A fitted model's guesses.

BaAg₈Cd₃Zn₁₂Ga₈S₃₂ [P1] by ML-r2SCAN meta-GGA (remark: without LO-TO splitting) -> top optical phonon 368 cm⁻¹
La3Ge2N2 [P21/m] by ML-r2SCAN+rVV10 (remark: without LO-TO splitting) -> top optical phonon 542 cm⁻¹
Pr₂ScInCu₂Si [P6̄2m] by ML-r2SCAN meta-GGA (remark: without LO-TO splitting) -> top optical phonon 261 cm⁻¹
SrNd₆O₄(PO₄)₄ [P1̄] by ML-HSE06 hybrid DFT (remark: without LO-TO splitting) -> top optical phonon 1123 cm⁻¹
NaNiAlF₆ [P3̄1c] by ML-r2SCAN+U (remark: without LO-TO splitting) -> top optical phonon 632 cm⁻¹
Sc₂CuSi₂ [C2/m] by ML-r2SCAN meta-GGA (remark: without LO-TO splitting) -> top optical phonon 405 cm⁻¹
In₂C₃ [R3̄] by ML-r2SCAN+rVV10 (remark: without LO-TO splitting) -> top optical phonon 1697 cm⁻¹
PbCr₂O₈ [P31m] by ML-r2SCAN meta-GGA (remark: without LO-TO splitting) -> top optical phonon 1042 cm⁻¹
gold(II) fluoride (AuF₂) [Cmce] by ML-r2SCAN+rVV10 (remark: without LO-TO splitting) -> top optical phonon 461 cm⁻¹
Ge₃Se₅F₂ [P2₁] by ML-r2SCAN meta-GGA (remark: without LO-TO splitting) -> top optical phonon 543 cm⁻¹
Sc₃MnBiSbS₈ [P3m1] by ML-r2SCAN meta-GGA (remark: without LO-TO splitting) -> top optical phonon 341 cm⁻¹
Sm₂LuMnO₆ [P2₁/c] by ML-r2SCAN+U (remark: without LO-TO splitting) -> top optical phonon 655 cm⁻¹
NaCaAs [F4̄3m] by ML-r2SCAN+rVV10 (remark: without LO-TO splitting) -> top optical phonon 197 cm⁻¹
NiAl₂₄B₇N₃₂ [P1] by ML-r2SCAN meta-GGA (remark: without LO-TO splitting) -> top optical phonon 1107 cm⁻¹
Ag₂MnCr₂O₆ [C2/m] by ML-r2SCAN meta-GGA (remark: without LO-TO splitting) -> top optical phonon 667 cm⁻¹
MnP₃O₈ [P1] by ML-r2SCAN+U (remark: without LO-TO splitting) -> top optical phonon 1306 cm⁻¹